Approximate values: calculated results with some random noise added.

The entry for vacancy-assisted diffusion of substitutional germanium on scandium sites in bixbyite scandia (Ia-3, q=-2) records the approximate r²SCAN energy at the top of the highest solute-atom jump as about 1.56 eV.
The predicted energy at the top of the highest solute-atom jump for vacancy-assisted diffusion of substitutional zirconium on molybdenum sites in bcc molybdenum (Im-3m), using approximate r²SCAN, is 1.23 eV.
Within the approximate r²SCAN approximation, the energy at the top of the highest solute-atom jump for vacancy-assisted diffusion of substitutional sulfur on silicon sites in diamond-cubic silicon (Fd-3m, q=0) (remark: By r2SCAN's final energies the form with 2 unpaired electrons is 0.03 eV lower, but its own barrier failed a test; By HSE06's final energies the form with 2 unpaired electrons is 0.12 eV lower, but its own barrier failed a test) takes the value 1.13 eV.
For Zr migration by the vacancy mechanism in GeO2 (P42/mnm, rutile, on Ge's site, paired with a vacancy of Ge, charge -4), the energy at the top of the highest solute-atom jump expected from approximate r²SCAN is 2.8 eV.
Going by approximate HSE, the energy at the top of the highest solute-atom jump for vacancy-assisted diffusion of substitutional gallium on scandium sites in bixbyite scandia (Ia-3, q=-3) should be 1.7 eV.
The entry for Si migration by the vacancy mechanism in In2O3 (Ia-3, bixbyite, on In's site, paired with a vacancy of In, charge -2) records the approximate HSE energy at the top of the highest solute-atom jump as 2.35 eV.
Next is vacancy-assisted diffusion of substitutional tin on zirconium sites in rock-salt zirconium nitride (Fm-3m), where approximate r²SCAN puts the energy at the top of the highest solute-atom jump at 1.42 eV.
Our approximate HSE estimate of the energy at the top of the highest solute-atom jump for Zn migration by the vacancy mechanism in Sc2O3 (Ia-3, bixbyite, on Sc's site, paired with a vacancy of Sc, charge -4) (remark: The guest and the vacancy have formal charges of one sign, so they may repel, and be kept together only by the definition) is 1.34 eV.
Approximate HSE puts the energy at the top of the highest solute-atom jump for vacancy-assisted diffusion of substitutional chlorine on oxygen sites in rhombohedral LAO (R-3c, q=+3) (remark: The guest and the vacancy have formal charges of one sign, so they may repel, and be kept together only by the definition) at about 1.05 eV.
Entry for vacancy-assisted diffusion of substitutional ruthenium on titanium sites in hcp titanium (P6_3/mmc): approximate r²SCAN energy at the top of the highest solute-atom jump = 0.4 eV.
Applied to Ca migration by the vacancy mechanism in Ga2O3 (C2/m, β-phase, on Ga's site, paired with a vacancy of Ga, charge -4) (remark: The guest and the vacancy have formal charges of one sign, so they may repel, and be kept together only by the definition; In r2SCAN a form with the empty site further from the guest, or the host further rearranged, lies up to 0.5 eV below the lowest compact form; The r2SCAN search in 90 sites also met a path whose top is at only about 1.8 eV), approximate r²SCAN gives the energy at the top of the highest solute-atom jump as about 1.67 eV.
With exchange and correlation described by approximate r²SCAN, the energy at the top of the highest solute-atom jump for vacancy-assisted diffusion of substitutional titanium on magnesium sites in rock-salt magnesium oxide (Fm-3m, q=0) is about 3.72 eV.
